ML-DFT (r2SCAN) predicts that Nb3Hf/Al2O3, with 2 interfacial O atoms per nm² (remark: a learned potential made the glass; this method failed a lab check) has an EWF of 3.83 eV.
ML-DFT (r2SCAN) gives PtTi/HfO2 (remark: a learned potential made the glass; this method failed a lab check) an EWF of 3.77 eV.
ML-DFT (r2SCAN) gives crystalline MoTi on amorphous ZrO2 with 4.5 O/nm² between them (remark: a learned potential made the glass; this method failed a lab check) an EWF of 3.74 eV.
ML-DFT (r2SCAN) predicts that Sr3Ti on amorphous ZrO2 with 4.5 O/nm² between them (remark: a learned potential made the glass; this method failed a lab check) has an EWF of 3.49 eV.
ML-DFT (r2SCAN) gives crystalline IrTa/HfO2, with 2 interfacial O atoms per nm² (remark: a learned potential made the glass; this method failed a lab check) an EWF of 4.31 eV.
ML-DFT (r2SCAN) predicts that crystalline Au3Cu on amorphous ZrO2 (remark: a learned potential made the glass; this method failed a lab check) has an EWF of 4.76 eV.
ML-DFT (r2SCAN) predicts that Nb3V/HfO2 (remark: a learned potential made the glass; this method failed a lab check) has an EWF of 3.73 eV.
ML-DFT (r2SCAN) gives V3Al on amorphous HfO2 (remark: a learned potential made the glass; this method failed a lab check) an EWF of 3.71 eV.
ML-DFT (r2SCAN) gives HfY/HfSiO4 (remark: a learned potential made the glass; this method failed a lab check) an EWF of 3.71 eV.
ML-DFT (r2SCAN) predicts that crystalline TaPtN2/ZrO2, with 4.5 interfacial O atoms per nm² (remark: a learned potential made the glass; this method failed a lab check) has an EWF of 4.77 eV.
ML-DFT (r2SCAN) predicts that crystalline TiTaN2/ZrO2 (remark: a learned potential made the glass; this method failed a lab check) has an EWF of 3.65 eV.
ML-DFT (r2SCAN) predicts that NbOs on amorphous HfO2 with 2 O/nm² between them (remark: a learned potential made the glass; this method failed a lab check) has an EWF of 4.15 eV.
ML-DFT (r2SCAN) predicts that crystalline Ti3WN4/HfSiO4 (remark: a learned potential made the glass; this method failed a lab check) has an EWF of 3.94 eV.
ML-DFT (r2SCAN) predicts that Sr3Ta on amorphous SiO2 (remark: a learned potential made the glass; this method failed a lab check) has an EWF of 2.88 eV.
ML-DFT (r2SCAN) predicts that largely disordered Be3Lu/HfO2 (remark: a learned potential made the glass; this method failed a lab check) has an EWF of 3.44 eV.
ML-DFT (r2SCAN) predicts that Be3Cu on amorphous ZrO2 (remark: a learned potential made the glass; this method failed a lab check) has an EWF of 3.73 eV.
ML-DFT (r2SCAN) gives crystalline Nb3AlN4/SiO2 (remark: a learned potential made the glass; this method failed a lab check) an EWF of 4.14 eV.
ML-DFT (r2SCAN) gives Ir3Mo on amorphous ZrO2 with 4.5 O/nm² between them (remark: a learned potential made the glass; this method failed a lab check) an EWF of 5.05 eV.
ML-DFT (r2SCAN) gives Sr3Pd on amorphous HfSiO4 (remark: a learned potential made the glass; this method failed a lab check) an EWF of 3.64 eV.
ML-DFT (r2SCAN) gives largely disordered CrMg on amorphous SiO2 (remark: a learned potential made the glass; this method failed a lab check) an EWF of 3.26 eV.
ML-DFT (r2SCAN) gives Ni3Fe on amorphous Al2O3 with 7 O/nm² between them (remark: a learned potential made the glass; this method failed a lab check) an EWF of 5.92 eV.
ML-DFT (r2SCAN) gives crystalline WSrC2/HfO2 (remark: a learned potential made the glass; this method failed a lab check) an EWF of 3.64 eV.
ML-DFT (r2SCAN) gives Ga3Sr/SiO2 (remark: a learned potential made the glass; this method failed a lab check) an EWF of 3.04 eV.
ML-DFT (r2SCAN) predicts that Ba3Lu/ZrO2 (remark: a learned potential made the glass; this method failed a lab check) has an EWF of 3.55 eV.